{"formula": "ZnSnP2(110) on top of CuInS2(110)", "xc": "ML-r2SCAN+rVV10 with HSE06 band edges", "valence offset (film less substrate) [eV]": 0.1}
{"formula": "CuAlS2(110) on top of rhombohedral Al2O3(01-12)", "xc": "ML-r2SCAN+rVV10 with HSE06 band edges", "valence offset (film less substrate) [eV]": 3.4}
{"formula": "Fm-3m HgF2(110) on Ia-3 La2O3(110)", "xc": "ML-r2SCAN+rVV10 with HSE06 band edges", "valence offset (film less substrate) [eV]": -1.1}
{"formula": "K2Se3(110) on top of Lu2O3(110)", "xc": "ML-r2SCAN+rVV10 with HSE06 band edges", "valence offset (film less substrate) [eV]": 1.5}
{"formula": "Cmc21 Cs2S3(110) on P63/mmc BaAgP(0001)", "xc": "ML-r2SCAN+rVV10 with HSE06 band edges", "valence offset (film less substrate) [eV]": -2.0}
{"formula": "ZnTe(110) on top of CaF2(111)", "xc": "ML-r2SCAN+rVV10 with HSE06 band edges", "valence offset (film less substrate) [eV]": 5.0}
{"formula": "MgPSe3(0001) on top of CuGaS2(110)", "xc": "ML-r2SCAN+rVV10 with HSE06 band edges", "valence offset (film less substrate) [eV]": -0.8}
{"formula": "Si(110) on top of CaZn2P2(10-11)", "xc": "ML-r2SCAN+rVV10 with HSE06 band edges", "valence offset (film less substrate) [eV]": -0.1}